Estimates, from a fitted model

Columns: ML-estimated thermal conductivity [W/(m K)]; ML-estimated Young's modulus [gigapascals]; ML-estimated heat of formation [eV atom⁻¹]
Eu<sub>2</sub>V<sub>3</sub>YO<sub>11</sub> is 3.55, 144, -3.1
CsLaOS is 1.45, 61, -2.6
K<sub>2</sub>HClO is 1.48, 25.6, -1.8
Ba<sub>0.79</sub>Eu<sub>0.21</sub>TiO<sub>3</sub> is 2.41, 198, -3.5
Cs<sub>3</sub>SrGeP<sub>3</sub> is 0.85, 25.1, -0.66
LaPSe<sub>4</sub> is 1.22, 41.0, -1.1
K<sub>3</sub>Bi<sub>2</sub>I<sub>6</sub>F<sub>3</sub> is 0.367, 21.1, -1.5
KAsS<sub>2</sub> is 1.51, 20.4, -0.73